Machine-learning estimates, not calculations

formula  theory  remark  result
Pt(111)/Ir₂P(100) interface  ML-estimated r2SCAN+rVV10  -  work of separation (WoS) 4.42 J m-2
RuB₂(001)/Dy(0001) interface  ML-estimated r2SCAN+rVV10  -  work of separation (WoS) 4.02 J m-2
HoTl(111)/PrB₆(111) interface  ML-estimated r2SCAN+rVV10  -  work of separation (WoS) 1.98 J m-2
P-3m1 TiSe2(0001) on Im-3m Mo(111)  ML-estimated r2SCAN+rVV10  -  work of separation (WoS) 2.06 J m-2
Mg(0001) on KBr(110) (rock salt structure)  ML-estimated r2SCAN+rVV10  this method failed a lab check: a work of adhesion's change between two substrates  interfacial cleavage energy 0.26 J m-2
NbRh₃(110)/TiAl₃(001) interface  ML-estimated r2SCAN+rVV10  -  work of separation (WoS) 4.75 J m-2
Pm-3n Nb3Au(100) on Fm-3m HfN(100)  ML-estimated r2SCAN+rVV10  -  work of separation (WoS) 2.92 J m-2
CoGe(001)/KMnF₃(100) interface  ML-estimated r2SCAN+rVV10  this method failed a lab check: work of separation  work of separation (WoS) 1.29 J m-2
Pt(110)/TaN(112̄0) (P6̄m2) interface  ML-estimated r2SCAN+rVV10  -  work of separation (WoS) 4.78 J m-2
CuAl(112̄)/Cu₂ZnGeSe₄(101) interface  ML-estimated r2SCAN+rVV10  this method failed a lab check: work of separation  work of separation (WoS) 1.55 J m-2
CaWO₄(101)/Pb₃O₄(110) interface  ML-estimated r2SCAN+rVV10  -  work of separation (WoS) 0.8 J m-2
MoN(101̄1)/Ba₄As₂O(101) interface  ML-estimated r2SCAN+rVV10  this method failed a lab check: work of separation  work of separation (WoS) 1.28 J m-2
MgCu₂(110)/MoSi₂(001) interface  ML-estimated r2SCAN+rVV10  -  work of separation (WoS) 3.11 J m-2
Mo₂N(001)/PbClF(001) interface  ML-estimated r2SCAN+rVV10  this method failed a lab check: work of separation  work of separation (WoS) 0.8 J m-2
Al(111) on CaMoO4(112) (scheelite structure)  ML-estimated r2SCAN+rVV10  this method failed a lab check: a work of adhesion's change between two substrates  interfacial cleavage energy 0.64 J m-2
Al-ended AlB₂(0001) (aluminium diboride type) covered by Rh(001)  ML-estimated r2SCAN+rVV10  this method has passed no lab check, and failed one on pairs that react  interfacial cleavage energy 5.87 J m-2
Pnma PtSi(100) on Pm-3n Nb3Au(100)  ML-estimated r2SCAN+rVV10  -  work of separation (WoS) 4.07 J m-2
RuSi(100)/SnO₂(100) interface  ML-estimated r2SCAN+rVV10  -  work of separation (WoS) 1.98 J m-2
MgTe₂(100)/K₂PtCl₆(100) interface  ML-estimated r2SCAN+rVV10  -  work of separation (WoS) 0.25 J m-2
TiRu(110)/ScB₁₂(110) interface  ML-estimated r2SCAN+rVV10  -  work of separation (WoS) 5.14 J m-2
β-W(111)/YVO₄(100) interface  ML-estimated r2SCAN+rVV10  this method failed a lab check: work of separation  work of separation (WoS) 2.1 J m-2
PbTe(100)/SnO₂(100) interface  ML-estimated r2SCAN+rVV10  -  work of separation (WoS) 0.47 J m-2
NaI(110)/tetragonal ZrO₂(101) interface  ML-estimated r2SCAN+rVV10  -  work of separation (WoS) 0.53 J m-2
HfSiS(001)/Y₃TaO₇(010) interface  ML-estimated r2SCAN+rVV10  this method failed a lab check: work of separation  work of separation (WoS) 0.85 J m-2
WN(101̄0)/BaNiO₃(101̄0) interface  ML-estimated r2SCAN+rVV10  this method failed a lab check: work of separation  work of separation (WoS) 0.54 J m-2
Ge₂ON₂(110)/BeTe(110) interface  ML-estimated r2SCAN+rVV10  -  work of separation (WoS) 0.71 J m-2
FePt(101)/Fe₃Al₂Si₄(001) interface  ML-estimated r2SCAN+rVV10  -  work of separation (WoS) 3.77 J m-2
CoPt(001)/MgSc₂S₄(100) interface  ML-estimated r2SCAN+rVV10  this method failed a lab check: work of separation  work of separation (WoS) 1.96 J m-2
MgB₂(101̄0)/GaGeTe(0001) interface  ML-estimated r2SCAN+rVV10  this method failed a lab check: work of separation  work of separation (WoS) 0.74 J m-2
Fm-3m Cu(110) on P63/mmc Co(0001)  ML-estimated r2SCAN+rVV10  -  work of separation (WoS) 3.16 J m-2
Au(111)/BaAg₂(011) interface  ML-estimated r2SCAN+rVV10  -  work of separation (WoS) 1.77 J m-2
LaPt₂(111)/La₄Ti₃O₁₂(011̄2) interface  ML-estimated r2SCAN+rVV10  this method failed a lab check: work of separation  work of separation (WoS) 2.45 J m-2